# ML estimates for materials that may not exist (not first-principles results)

Ga₃₁Ge₃₀Te₂₇P₁₂ glass / ML-r²SCAN (remark: a learned potential made the glass) / dielectric constant κ (static): 20.0
Se₄₈Sb₂₅Te₂₂Ga₅ glass / ML-r2SCAN+rVV10 (remark: a learned potential made the glass) / ΔE_f: -0.14 eV/atom
double perovskite Sr₂YTaO₆, point defect F_O / ML-DD-RSH-CAM (remark: further charges may be stable) / (0/-) defect level above the top of the valence band: 6.53 eV
Na₄Cu₂W₃O₁₂ (Fddd) / ML-r2SCAN+rVV10 / bulk modulus B_0: 60 GPa
Sr-terminated SrHfO₃(010) with a Pd(111) overlayer / ML-r2SCAN+rVV10 (remark: this method failed a lab check) / W_sep: 1.15 J m⁻²
CuPd(110) on BaF2(110) (fluorite structure) / ML-r2SCAN+rVV10 (remark: this method failed a lab check) / W_sep: 0.50 J m⁻²
ordered Mg₂Ge₀.₅Si₀.₅ (R3̄m) / ML-r2SCAN, quasi-harmonic to first order / r²SCAN orientation-averaged coefficient of linear thermal expansion at 300 K: 14.5 10⁻⁶/K
amorphous Al60N40 oxynitride with 69% N / ML-r2SCAN+rVV10 (remark: a learned potential made the glass) / E: 176 GPa
Ti-terminated Ti₂AlC(0001) with a Sb(0001) overlayer / ML-r2SCAN+rVV10 (remark: this method failed a lab check) / W_sep: 2.18 J m⁻²
LiTl₂MnF₆ (I4/mmm) / ML-r2SCAN+U (remark: without LO-TO splitting) / highest phonon wavenumber at q = 0 (without LO–TO splitting): 544 cm⁻¹
Ge₃Mo₂WN₁₀ (Fd3̄m) / ML-r2SCAN+rVV10 / formation energy: -0.08 eV/atom
CaPtH₆ (F4̄3m), point defect Ptᵢ / ML-r2SCAN with HSE06 band edges (remark: further charges may be stable) / (+/0) defect level above the top of the valence band: 2.47 eV
monolayer arsenene on a NbC(100) electrode / ML-r2SCAN+rVV10 with HSE06 band edges (remark: this method failed a lab check) / Schottky barrier Φ_n: 0.29 eV
BeZnP₄ (C222₁) / ML-HSE / predicted energy band gap: 1.66 eV
interface of Y₀.₅Bi₀.₅InO₃ with BiScO₃, coherently strained to (001)-oriented BiScO₃ / an ML model of a dielectric-dependent hybrid + SOC (remark: this method failed a lab check) / valence band discontinuity ΔE_v (positive if higher in Y₀.₅Bi₀.₅InO₃): 0.04 eV
interface of In₀.₃₇₅Al₀.₃₇₅Ga₀.₂₅As₀.₆₈₇₅P₀.₃₁₂₅ with CdSe, coherently strained to (001)-oriented InAs / ML-HSE06 + SOC (remark: this method failed a lab check) / valence band discontinuity ΔE_v (positive if higher in In₀.₃₇₅Al₀.₃₇₅Ga₀.₂₅As₀.₆₈₇₅P₀.₃₁₂₅): 0.73 eV